Approximate values from a learned model for materials that may not exist (not first-principles results).

melt-quenched amorphous InGeSbSe (atomic ratio In:Ge:Sb:Se = 3:9:14:74)
functional: ML-r²SCAN+rVV10
remark: a learned potential made the glass
mass per unit volume: 4.67 g/cm^3

F-43m YNiBi(110) on P6/mmm HfB2(0001), fit 3
functional: ML-r²SCAN+rVV10
remark: this method failed a lab check
work of separation W_sep: 3.31 J m-2

Si2O3Cl2 (Cmce)
functional: ML-hybrid DFT (HSE06)
predicted bandgap energy: 7.15 eV

manganese phosphorus trisulfide (R-3)
functional: ML-r²SCAN+rVV10
G: 19.6 GPa